This document contains no calculations or measurements, only machine-learned estimates of what each named method would give. Some random noise has been added.

In ML-predicted HSE06, the neutral-state binding energy associated with Hf at a site normally held by Si and substitutional Se on the Si site side by side in Si (Fd-3m) is about 1.24 eV.
For Pt (fcc) on Si(111) with a single Cr interstitial at the interface (remark: an idealized interface), the segregation energy (negative when the best interface site is more stable than a site inside the semiconductor) expected from ML-predicted r2SCAN is -1.9 eV.
The ML-predicted r2SCAN+rVV10 functional places the work of separation (relaxed separated slabs minus the joined interface, per unit area, with the impurity on its preferred side) for W(110)/LaScO3(100) (orthorhombic perovskite structure) with 6.6e14 C atoms per square centimetre between film and substrate (remark: this method failed a lab check: a work of adhesion's change between two substrates) at 1.8 J/m².
The complex binding energy (sum of the two neutral formation energies minus that of the neutral pair) that ML-predicted HSE06 assigns to a single Co interstitial as a nearest neighbour of the W_Ge substitutional defect in quartz-type GeO2 is 3.1 eV.
For the Co_i defect adjacent to a single Ru atom replacing Si in silicon, we find the ML-predicted HSE06 association energy (energy released on pairing, with all species neutral) to be 1.4 eV.
Property: pair binding energy (neutral charge states, negative if unbound); system: an extra H atom between lattice sites and interstitial Co side by side in α-Al2O3; ML-predicted HSE06 value: 1.0 eV.
ML-predicted r2SCAN | an interface holding B at an areal density of 2.4 nm^-2 between Rh(001) and O-ended delafossite-type PdCoO2(0001) (remark: not checked against measurements) | relaxed separation energy per unit area | about 2.1 J/m²
The predicted segregation energy per atom (most stable interface position minus a position inside the semiconductor) for Hf at an interstitial site at the junction of YSi and Ge(001) (remark: an idealized interface), using ML-predicted r2SCAN, is -0.5 eV.
Here the bulk-to-interface segregation energy for a single Al atom replacing Ge at the boundary between Ge(111) and a film of Zr5Ge3 (remark: an idealized interface) is given by ML-predicted r2SCAN as -0.7 eV.
As for the nearest-neighbour pair of Sn on the Ge sublattice and the Te-on-Ge substitution in germanium, the binding energy (energy released when two neutral defects form a neutral pair) with ML-predicted HSE06 comes out at 0.97 eV.
Modelling Si with substitutional Te sitting right next to the Na interstitial (remark: all defects neutral) with ML-predicted HSE06, one finds that the binding energy is 0.1 eV.
Using ML-predicted HSE06, we find that the binding energy (neutral pair relative to its separate neutral parts, positive if bound) for the nearest-neighbour configuration of an adsorbed Co atom and P occupying one Se site in monolayer MoSe2 is about 2.1 eV.
Note that the ML-predicted r2SCAN+rVV10 film-substrate work of separation (including relaxation, with the impurity remaining on the surface where it is more stable) for the Ir(111)/OsO2(110) (rutile structure) interface with 0.70 ML of Cl (remark: this method has passed no lab check, and failed one on pairs that react) is 1.91 J/m2.
The ML-predicted r2SCAN number for the segregation energy (energy change on moving the dopant from inside the semiconductor to its most stable interface site) of substitutional B in the interfacial region of ReSi/Si(111) (remark: an idealized interface) is -0.18 eV.
